Every entry in this file is a machine-learned estimate of what the listed functional would return, not a calculated or measured result. Some random noise has been added.

The E_bind (neutral pair from neutral constituents, energy cost of separating the pair) obtained with ML-predicted HSE06 hybrid DFT for Mo-site Sb paired with Mo-site Cu in 2H-molybdenum disulfide (No. 194) is 0.8 eV.
Here the binding energy of the complex (> 0 is attractive) for neutral defects for the H-Sc pair (H_O–Scᵢ) in MgO is given by ML-predicted HSE06 hybrid DFT as 3.6 eV.
The ML-predicted HSE06 hybrid DFT number for the complex binding energy (neutral pair from neutral constituents, energy released on pairing) of the complex formed by hydrogen at the phosphorus position and vanadium at the indium position in zinc-blende indium monophosphide (F-43m, #216) is 1.1 eV.
[ML-predicted HSE06 hybrid DFT] The binding energy of the complex (neutral defects, positive means attraction) for the Sb-Nb pair (Sb_S–Nb_i) in 2H-moly disulfide is 1.1 eV.
Question: For a P substitutional on Ga next to W at an interstitial site (P_Ga–W_i) in CuAu-I ordered InGaAs2 (ordered alloy), what is the binding energy E_b for neutral defects (energy cost of separating the pair) in ML-predicted HSE06 hybrid DFT? Answer: 2.0 eV.
